# Neural-network predictions for possibly hypothetical materials

Within ML-r2SCAN with HSE06's shift, a-Si<sub>17</sub>Se<sub>21</sub>S<sub>62</sub> (at.%) (remark: a learned potential made the glass; this method failed a lab check) is found to have an estimated Tauc gap energy E<sub>T</sub> of 2.17 eV.

Within ML-r2SCAN meta-GGA, TbPdGe (Pnma, no. 62) is found to have a plasma energy of 3.64 eV.

Within ML-r2SCAN with HSE06 band edges, LaPd3 on AlGaAs2(001) (remark: this method failed a lab check) is found to have a Φ<sub>Bn</sub> of 0.88 eV.

Within ML-r2SCAN meta-GGA, VRhGa<sub>2</sub> (P4/mmm, no. 123) is found to have a plasma energy of 3.44 eV.